Surrogate-model predictions for possibly hypothetical materials (not simulated directly):

Bi1 Cr7 O48 Rb16 W8 in #2; ML-r2SCAN+U; bulk modulus: 80 GPa
Al8 Ni1 O36 Re1 W8 in #5; ML-r2SCAN+U+rVV10; bulk modulus: 249 GPa
Ta2Tl4In2Se5S5 in P-1; ML-r²SCAN; bulk modulus: 18.5 GPa
Ge1 P2 Si1 in #160; ML-r²SCAN; bulk modulus: 30.3 GPa
Ba6 Ca2 In6 O18 Sr1 in #2; ML-r²SCAN; bulk modulus: 101 GPa
barium yttrium gallium oxide (Ba₆Y₂Ga₄O₁₅) in #13; ML-r²SCAN; bulk modulus: 93 GPa
Rb₃Sr₂LaPt₃ intermetallic in #139; ML-r²SCAN; bulk modulus: 17.4 GPa
Ca2 Ga8 Pd1 Te1 in #111; ML-r²SCAN; bulk modulus: 61 GPa
LaMg3Co4Ni2 in C2/m; ML-r²SCAN; bulk modulus: 90 GPa
Cs5TlF6 in C2/m; ML-r²SCAN; bulk modulus: 24.7 GPa
Ba1 Ca1 Cr1 Hf1 O7 in #4; ML-r²SCAN; bulk modulus: 83 GPa
SbNF6 in P1; ML-r2SCAN+rVV10; bulk modulus: 14.3 GPa
Ga₃MgCu₄ intermetallic in #123; ML-r²SCAN; bulk modulus: 106 GPa
strontium nickel manganese oxide (SrNi₃Mn₄O₁₂) in #204; ML-r2SCAN+U; bulk modulus: 222 GPa
Mg₄₉In₈Ga₈Pb₂ intermetallic in #123; ML-r²SCAN; bulk modulus: 44.4 GPa
TiBi2Al in Fm-3m; ML-r²SCAN; bulk modulus: 64 GPa
Cd2 Cs4 Si1 Te8 Ti1 in #2; ML-r2SCAN+rVV10; bulk modulus: 14.7 GPa
FeCu₈ intermetallic in #139; ML-r²SCAN; bulk modulus: 162 GPa
Ba3Ge3O8 in Cmmm; ML-r²SCAN; bulk modulus: 102 GPa
YNb6In7Si8 in Immm; ML-r²SCAN; bulk modulus: 111 GPa
C5 Nb3 Sc2 Si4 Ti6 in #194; ML-r²SCAN; bulk modulus: 178 GPa
Ta₃W₁₃ intermetallic in #38; ML-r²SCAN; bulk modulus: 299 GPa
lutetium chromium carbide (Lu₂Cr₂C₃) in #12; ML-r²SCAN; bulk modulus: 161 GPa
hafnium aluminum oxide (HfAl₃O₆) in #1; ML-r2SCAN+U; bulk modulus: 211 GPa
LaLuWB6 in Pbam; ML-r²SCAN; bulk modulus: 196 GPa
Ti₄NiAl₁₁ intermetallic in #99; ML-r²SCAN; bulk modulus: 120 GPa
N1 O1 Se2 Y3 in #12; ML-r²SCAN; bulk modulus: 82 GPa
samarium yttrium vanadium oxide (Sm₆Y₁₅VO₄₄) in #8; ML-r²SCAN; bulk modulus: 146 GPa
Al6 F6 N6 W1 in #148; ML-r²SCAN; bulk modulus: 159 GPa
Li₃Ni₂Al₃ intermetallic in #160; ML-r²SCAN; bulk modulus: 87 GPa
Ga2 Ge1 Hf1 N4 in #121; ML-GGA-PBEsol; bulk modulus: 164 GPa
RbKLiAlF6 in Pnma; ML-r²SCAN; bulk modulus: 46.8 GPa